formula, theory, remark, separation work [J/m2]
TaReTe₃ bilayer, ML-r2SCAN+rVV10, this method failed a lab check, 0.346
ScAgP₂S₆ bilayer, ML-r2SCAN+rVV10, this method failed a lab check, 0.242
PdSe bilayer, ML-r2SCAN+rVV10, this method failed a lab check, 0.573
Ta₃SI₇ bilayer, ML-r2SCAN+rVV10, this method failed a lab check, 0.262
GaSiS₃ bilayer, ML-r2SCAN+rVV10, this method failed a lab check, 0.248
bilayer NbAgP2S6, ML-r2SCAN+rVV10, this method failed a lab check, 0.254
Zr₂SiAsTe₂ bilayer, ML-r2SCAN+rVV10, this method failed a lab check, 0.412
ZrTeSe₄ bilayer, ML-r2SCAN+rVV10, this method failed a lab check, 0.274
Ge₂TaTe₂ bilayer, ML-r2SCAN+rVV10, this method failed a lab check, 0.361
Nb₂CuTe₄ bilayer, ML-r2SCAN+rVV10, this method failed a lab check, 0.414
CoNiS₄ bilayer, ML-r2SCAN+rVV10, this method failed a lab check, 0.791
FeOCl bilayer, ML-r2SCAN+rVV10, this method failed a lab check, 0.222
Ca₂O bilayer, ML-r2SCAN+rVV10, this method failed a lab check, 0.436
bilayer Cu2WS4, ML-r2SCAN+rVV10, this method failed a lab check, 0.274
bilayer NaInCl4O12, ML-r2SCAN+rVV10, this method failed a lab check, 0.327
MgIn₂Se₄ bilayer, ML-r2SCAN+rVV10, this method failed a lab check, 0.256
double-layer P, ML-r2SCAN+rVV10, this method failed a lab check, 0.374
TaIrTe₄ bilayer, ML-r2SCAN+rVV10, this method failed a lab check, 0.353
VTa₂Se₂ bilayer, ML-r2SCAN+rVV10, this method failed a lab check, 0.437
bilayer Ni(SH)2, ML-r2SCAN+rVV10, this method failed a lab check, 0.445
AgAlP₂S₆ bilayer, ML-r2SCAN+rVV10, this method failed a lab check, 0.250
ZrTe₅ bilayer, ML-r2SCAN+rVV10, this method failed a lab check, 0.270
ZrCBr bilayer, ML-r2SCAN+rVV10, this method failed a lab check, 0.274
Ca₂CuS₂Br₂ bilayer, ML-r2SCAN+rVV10, this method failed a lab check, 0.254